crystal  theory  remark  Young's modulus [GPa]
amorphous tantalum gallium oxide (Ta₀.₆Ga₀.₄O₂.₁)  ML-r2SCAN+rVV10  a learned potential made the glass  88
amorphous Ge-As-Te (36 at.% As and 25 at.% Te, balance Ge)  ML-r2SCAN+rVV10  a learned potential made the glass  36
amorphous Ta62La23Pb15 oxide  ML-r2SCAN+rVV10  a learned potential made the glass  74
amorphous N-B-W (15 at.% B and 14 at.% W, balance N)  ML-r2SCAN meta-GGA  a learned potential made the glass; the modulus is about 15% above a fully relaxed glass's  84
amorphous tellurium niobium oxide (Te₀.₆₆Nb₀.₃₄O₂.₁₇)  ML-r2SCAN+rVV10  a learned potential made the glass  54
amorphous Ge67Sn17Si8W8 oxide  ML-r2SCAN+rVV10  a learned potential made the glass  51
amorphous TaSiBON (25.3 at.% Ta, 6.4 at.% Si, 2 at.% B, 40.4 at.% O and 25.8 at.% N)  ML-r2SCAN+rVV10  a learned potential made the glass  125
amorphous Ni-W (27 at.% W, balance Ni)  ML-r2SCAN meta-GGA  a learned potential made the glass; the modulus is about 15% above a fully relaxed glass's  163
amorphous Nb54Co39Hf7 oxide  ML-r2SCAN+rVV10  a learned potential made the glass  83
amorphous HfAlON (31.6 at.% Hf, 2.7 at.% Al, 62.4 at.% O and 3.3 at.% N)  ML-r2SCAN+rVV10  a learned potential made the glass  155
amorphous Cu30Y27Si26Hf17 oxide  ML-r2SCAN+rVV10  a learned potential made the glass  99
amorphous silicon boron zirconium oxide (Si₀.₅₃B₀.₃₈Zr₀.₀₉O₁.₈₁)  ML-r2SCAN+rVV10  a learned potential made the glass  48
amorphous scandium titanium oxide (Sc₀.₉₈Ti₀.₀₂O₁.₅₁)  ML-r2SCAN+rVV10  a learned potential made the glass  138
amorphous zinc tungsten indium oxide (Zn₀.₈₂W₀.₁₁In₀.₀₇O₁.₂₅₅)  ML-r2SCAN+rVV10  a learned potential made the glass  85
amorphous O-Si (33 at.% Si, balance O, 2.154 g/cc)  ML-r2SCAN+rVV10  a learned potential made the glass  77
amorphous Fe77Ge12Ti11 oxide  ML-r2SCAN+rVV10  a learned potential made the glass  98
amorphous Ni-B-W (13 at.% B and 4 at.% W, balance Ni)  ML-r2SCAN meta-GGA  a learned potential made the glass; the modulus is about 15% above a fully relaxed glass's  131
amorphous As-Se-Sb (35 at.% Se and 19 at.% Sb, balance As)  ML-r2SCAN+rVV10  a learned potential made the glass  21
amorphous boron barium oxide (B₀.₈₁Ba₀.₁₉O₁.₄₀₅)  ML-r2SCAN+rVV10  a learned potential made the glass  43
amorphous Fe55Al26Zn19 oxide  ML-r2SCAN+rVV10  a learned potential made the glass  108
amorphous In77Mg23 oxide  ML-r2SCAN+rVV10  a learned potential made the glass  113
amorphous silicon aluminum lutetium oxide (Si₀.₇₈Al₀.₁₇Lu₀.₀₅O₁.₈₉)  ML-r2SCAN+rVV10  a learned potential made the glass  73
amorphous Se-Sb-Si (23 at.% Sb and 11 at.% Si, balance Se)  ML-r2SCAN+rVV10  a learned potential made the glass  16
amorphous Hf-Te-O (cation ratio Hf:Te = 52:48)  ML-r2SCAN+rVV10  a learned potential made the glass  75